Machine-learning estimates, not calculations

Q: What does surrogate r2SCAN+rVV10 give for a Nb$_4$O$_5$(100)/Co$_2$MnSi(110) junction?
A: The ideal work of separation is 3.21 J m-2.

Task: estimate the surrogate r2SCAN+rVV10 result for a CoSi(100)/Ba$_2$Nb$_5$O$_9$(001) junction.
Answer: ideal work of separation 1.86 J m-2